# Output of a DFT surrogate (not first-principles results)

According to ML-r²SCAN+U, tetragonal manganese orthotitanate (Mn2TiO4) (I4_1/amd, no. 141) (calculated at 300 K) has a monoisotopic lattice thermal conductivity of 7.3 W/(m·K).
According to ML-r²SCAN+rVV10, orthorhombic InAsS4 (I222, no. 23) (calculated at 300 K) has a monoisotopic lattice thermal conductivity of 2.27 W/(m·K).
At the ML-r²SCAN level, SrCa2V2O8 (P-1) (at 300 K) shows a monoisotopic lattice thermal conductivity of 1.57 W/(m·K).
At the ML-r²SCAN level, K2Hg2(SO3)Cl4 (P21/m) (at 300 K) shows a monoisotopic lattice thermal conductivity of 0.39 W/(m·K).
According to ML-r²SCAN, Co2RhS4 (Imma) (temperature: 300) has an isotopically pure average lattice thermal conductivity at 300 K (r2SCAN, BTE) of 25.3 W/(m·K).
At the ML-r²SCAN+rVV10 level, tetragonal Y3TcTeH3S4 (P4/nmm, no. 129) (temperature: 300) shows an isotopically pure average lattice thermal conductivity at 300 K (r2SCAN, BTE) of 5.5 W/(m·K).
According to ML-r²SCAN, tetragonal NaY(SeO4)2 (I-4, no. 82) (calculated at 300 K) has a monoisotopic lattice thermal conductivity of 2.77 W/(m·K).
At the ML-r²SCAN level, rhombohedral TmCuS2 (R-3m, no. 166) shows an isotopically pure average lattice thermal conductivity at 300 K (r2SCAN, BTE) of 7.1 W/(m·K).
According to ML-r²SCAN, tetragonal silver tetrathiotungstate (Ag2WS4) (I-42m, no. 121) (calculated at 300 K) has a monoisotopic lattice thermal conductivity of 1.84 W/(m·K).
At the ML-r²SCAN+rVV10 level, tetragonal Na2MgSnS4 (I-4, no. 82) shows an isotopically pure average lattice thermal conductivity at 300 K (r2SCAN, BTE) of 1.83 W/(m·K).
At the ML-r²SCAN+U level, triclinic BaSrCaNiS4O16 (P1, no. 1) (calculated at 300 K) shows a monoisotopic lattice thermal conductivity of 1.08 W/(m·K).
At the ML-r²SCAN level, rhombohedral thallium antimony disulfide (TlSbS2) (R-3, no. 148) shows an isotopically pure average lattice thermal conductivity at 300 K (r2SCAN, BTE) of 0.55 W/(m·K).
According to ML-r²SCAN+rVV10, orthorhombic BaCo2S3 (Pmc2_1, no. 26) (calculated at 300 K) has a monoisotopic lattice thermal conductivity of 1.16 W/(m·K).
According to ML-r²SCAN, K2BiAsPdS5 (R3c) (at 300 K) has a monoisotopic lattice thermal conductivity of 0.58 W/(m·K).
At the ML-r²SCAN+rVV10 level, rhombohedral Zr2Ag2TeS4 (R-3m, no. 166) shows an isotopically pure average lattice thermal conductivity at 300 K (r2SCAN, BTE) of 1.43 W/(m·K).
At the ML-r²SCAN+rVV10 level, triclinic K2CsGaP2 (P-1, no. 2) (calculated at 300 K) shows a monoisotopic lattice thermal conductivity of 0.72 W/(m·K).
At the ML-r²SCAN+rVV10 level, NaAgAl2S4 (Pc) shows an isotopically pure average lattice thermal conductivity at 300 K (r2SCAN, BTE) of 1.04 W/(m·K).
According to ML-r²SCAN+U, triclinic Cr3Si4O12 (P-1, no. 2) (calculated at 300 K) has a monoisotopic lattice thermal conductivity of 5.6 W/(m·K).
At the ML-r²SCAN+rVV10 level, monoclinic K2Be3Se4 (P2/c, no. 13) shows an isotopically pure average lattice thermal conductivity at 300 K (r2SCAN, BTE) of 1.50 W/(m·K).
At the ML-r²SCAN level, ScF3 (Pnma) shows an isotopically pure average lattice thermal conductivity at 300 K (r2SCAN, BTE) of 4.9 W/(m·K).
At the ML-r²SCAN+rVV10 level, triclinic SnGe4Te4Se (P1, no. 1) shows an isotopically pure average lattice thermal conductivity at 300 K (r2SCAN, BTE) of 2.12 W/(m·K).
According to ML-r²SCAN, Na3CdLuGe2O8 (P21212) has an isotopically pure average lattice thermal conductivity at 300 K (r2SCAN, BTE) of 2.11 W/(m·K).
According to ML-r²SCAN+rVV10, Sc3SiGe2Se12 (P-1) (at 300 K) has a monoisotopic lattice thermal conductivity of 1.07 W/(m·K).
According to ML-r²SCAN, orthorhombic Ba2InGaO5 (Imma, no. 74) (calculated at 300 K) has a monoisotopic lattice thermal conductivity of 1.97 W/(m·K).
At the ML-r²SCAN+rVV10 level, rhombohedral Fe2ScTe3 (R3m, no. 160) shows an isotopically pure average lattice thermal conductivity at 300 K (r2SCAN, BTE) of 3.8 W/(m·K).
At the ML-r²SCAN level, rhombohedral ordered Mg2Sn0.5Si0.5 (R-3m, no. 166) shows an isotopically pure average lattice thermal conductivity at 300 K (r2SCAN, BTE) of 5.8 W/(m·K).
At the ML-r²SCAN level, cubic MgRh2Se4 (Fd-3m, no. 227) (calculated at 300 K) shows a monoisotopic lattice thermal conductivity of 14.2 W/(m·K).
According to ML-r²SCAN+U, triclinic Ni2Ga2O5 (P-1, no. 2) (calculated at 300 K) has a monoisotopic lattice thermal conductivity of 15.1 W/(m·K).
At the ML-r²SCAN level, Hf6Ti3Mn3ZnO25 (C2) shows an isotopically pure average lattice thermal conductivity at 300 K (r2SCAN, BTE) of 4.1 W/(m·K).
According to ML-r²SCAN+rVV10, rhombohedral ordered Sn0.75Ge0.25S (R3m, no. 160) (calculated at 300 K) has a monoisotopic lattice thermal conductivity of 1.81 W/(m·K).
According to ML-r²SCAN+rVV10, trigonal CaZn4S5 (P3m1, no. 156) (calculated at 300 K) has a monoisotopic lattice thermal conductivity of 7.5 W/(m·K).
At the ML-r²SCAN+rVV10 level, monoclinic C15H14FeO4 (Pc, no. 7) (temperature: 300) shows an isotopically pure average lattice thermal conductivity at 300 K (r2SCAN, BTE) of 1.30 W/(m·K).